# Neural-network predictions for known or invented materials (not simulated directly)

crystalline V3ZrC4 gate electrode on a-ZrO2 by ML-r2SCAN (remark: a learned potential made the glass) -> work of adhesion Wad for rigid separation 1.66 J m⁻²
β-Mo2N(001)/cubic Si(111) contact by ML-r2SCAN+rVV10 with HSE06 band edges (remark: this method failed a lab check) -> n-SBH 0.61 eV
monoclinic Rb2SrCeO4 (P2/m) by ML-HSE06 -> predicted band-gap energy 3.96 eV
cubic Mg3Ge6Sb8 (P4332), Sb vacancy (V_Sb), in the growth that favours it most by ML-r2SCAN+rVV10 with HSE06 band edges (remark: further charges may be stable) -> formation energy (EF = Eg/2) 1.83 eV
Ba2LaTaO6 (C2/m), (001) surface, from the bulk band edges by ML-r2SCAN -> ionization potential (IP) 3.05 eV
monoclinic Ra2LiLaSi2O8 (P21) by ML-r2SCAN (remark: without LO-TO splitting) -> highest phonon wavenumber at q = 0 (without LO–TO splitting) 974 cm^-1
monoclinic Rb2SiTe3(001) (C2/m) by ML-r2SCAN+rVV10 -> surface energy σ 0.22 J m⁻²
monoclinic Ba3Ca6Ag (P21/m) by ML-r2SCAN -> predicted band-gap energy 0.00 eV
P63/mmc BN(0001) on Fm-3m MgS(100), fit 2 by ML-r2SCAN+rVV10 with HSE06 band edges -> VBO (BN relative to MgS) -0.89 eV
double-layer TlNH3F3 by ML-r2SCAN+rVV10 (remark: this method failed a lab check) -> interfacial work of separation 0.520 J m⁻²
cubic La5Ir3Ga2(100) (I213) by ML-r2SCAN -> WF 2.72 eV
amorphous Si78Zn12La10 oxide by ML-r2SCAN+rVV10 (remark: a learned potential made the glass) -> modulus of elasticity in tension 64 GPa